{"formula": "MgAlO(BO₃)", "sg": "Pccn, no. 56", "xc": "ML-r2SCAN meta-GGA", "hole mass [m_e]": 3.2}
{"formula": "Fe2TaMoO6", "sg": "C2/m", "xc": "ML-r²SCAN+U", "hole mass [m_e]": 11}